Q: What does an ML model of the study of a defect (r2SCAN+rVV10, against HSE06's band edges, with one trapped carrier's self-interaction removed) give for a vacant indium site (VIn) in AlInSe$_3$ (Cc) (remark: further charges may be stable)?
A: The defect formation energy (DFE) with E$_F$ at the center of the band gap, under defect-favoring growth conditions is 1.42 eV.